Estimates for ideal, clean interfaces

Task: estimate the surrogate r2SCAN+rVV10 result for Sr(111) deposited on TiSi2(010) (C49 type) (remark: this method has passed no lab check, and failed one on pairs that react).
Answer: W_sep 1.81 J/m2

Q: What does surrogate r2SCAN+rVV10 give for AlB2(0001) [P6/mmm] on Ta6S(10-1) [C2/c]?
A: The W_sep is 4.06 J/m2.

Q: What does surrogate r2SCAN+rVV10 give for TmMg(100) [Pm-3m] on MoS2(0001) [R3m] (remark: this method failed a lab check: work of separation)?
A: The W_sep is 1.89 J/m2.

Q: What does surrogate r2SCAN+rVV10 give for PtCoO2(0001) [R-3m] on PdAs2(110) [Pa-3]?
A: The W_sep is 3.98 J/m2.

Q: What does surrogate r2SCAN+rVV10 give for Ge(110) [Fd-3m] on RbLaO2(10-14) [R-3m]?
A: The W_sep is 0.76 J/m2.

Q: What does surrogate r2SCAN+rVV10 give for ZnSe2(100) [Pa-3] on Ba2PdF6(100) [Cmce]?
A: The W_sep is 0.82 J/m2.

Task: estimate the surrogate r2SCAN+rVV10 result for HfB2(0001) [P6/mmm] on Nb5N6(0001) [P63/mcm].
Answer: W_sep 3.63 J/m2

Q: What does surrogate r2SCAN+rVV10 give for P6/mmm YSi2(11-20) on Pbam Y4C5(100)?
A: The W_sep is 1.23 J/m2.

Q: What does surrogate r2SCAN+rVV10 give for V2GaC(10-10) [P63/mmc] on Sn(101) [I41/amd]?
A: The W_sep is 1.56 J/m2.

Task: estimate the surrogate r2SCAN+rVV10 result for Ru2Si(010) [Pnma] on YH2(110) [Fm-3m].
Answer: W_sep 2.37 J/m2

Task: estimate the surrogate r2SCAN+rVV10 result for Ga4GeO8(001) [C2/m] on MoTe2(0001) [P63/mmc].
Answer: W_sep 0.38 J/m2

Q: What does surrogate r2SCAN+rVV10 give for Nb(111) [Im-3m] on Sn(110) [I41/amd]?
A: The W_sep is 3.21 J/m2.

Task: estimate the surrogate r2SCAN+rVV10 result for Sb(0001) deposited on ζ-Fe2N-structured Mo2C(111) (remark: this method has passed no lab check, and failed one on pairs that react).
Answer: W_sep 1.81 J/m2

Task: estimate the surrogate r2SCAN+rVV10 result for P-6m2 TaN(10-10) on C2/m CuNbO3(110) (remark: this method failed a lab check: work of separation).
Answer: W_sep 1.54 J/m2

Q: What does surrogate r2SCAN+rVV10 give for TiAl3(101) [I4/mmm] on CdAs2(110) [I4122] (remark: this method failed a lab check: work of separation)?
A: The W_sep is 1.93 J/m2.

Q: What does surrogate r2SCAN+rVV10 give for Ge2Sb2Te5(0001) [P-3m1] on SrIn2P2(0001) [P63/mmc]?
A: The W_sep is 1.06 J/m2.

Task: estimate the surrogate r2SCAN+rVV10 result for NbPd3(112) [I4/mmm] on TiIr3(111) [Pm-3m].
Answer: W_sep 5.2 J/m2

Q: What does surrogate r2SCAN+rVV10 give for Bi2Ru2O7(111) [Fd-3m] on C(111) [Fd-3m] (remark: this method failed a lab check: work of separation)?
A: The W_sep is 4.73 J/m2.

Q: What does surrogate r2SCAN+rVV10 give for I4/mcm Hf2Si(001) on Cmcm Nb2B3(010)?
A: The W_sep is 4.7 J/m2.

Q: What does surrogate r2SCAN+rVV10 give for P4/mmm PdHg(110) on Cmcm TiSi2(021)?
A: The W_sep is 2.26 J/m2.

Q: What does surrogate r2SCAN+rVV10 give for AlInN2(100) [Pmc21] [wurtzite (11-20)] on ZnAl2Se4(100) [I-4]?
A: The W_sep is 0.94 J/m2.

Q: What does surrogate r2SCAN+rVV10 give for Li(100) [Im-3m] on CaMg2Bi2(0001) [P-3m1] (remark: this method failed a lab check: work of separation)?
A: The W_sep is 1.05 J/m2.

Task: estimate the surrogate r2SCAN+rVV10 result for Fm-3m CaS(100) on I-42d CuInTe2(001).
Answer: W_sep 0.27 J/m2

Q: What does surrogate r2SCAN+rVV10 give for MoTe2(0001) [P63/mmc] on La2O3(01-11) [P-3m1]?
A: The W_sep is 0.36 J/m2.